Estimates for ideal, clean interfaces

Crystal  Method  Remark  Work of separation W_sep [J/m^2]
Cmcm CaPtO3(110) on Pn-3m Cu2O(110)  estimated r2SCAN+rVV10  -  1.86
CuZn(110) on top of IrSi(011) (MnP structure)  estimated r2SCAN+rVV10  this method has passed no lab check, and failed one on pairs that react  2.64
orthorhombic CrB(021) on a monoclinic TiS3(001) substrate  estimated r2SCAN+rVV10  this method failed a lab check: work of separation  3.55
Al(111) on top of WSi2(001) (molybdenum disilicide structure)  estimated r2SCAN+rVV10  this method has passed no lab check, and failed one on pairs that react  2.51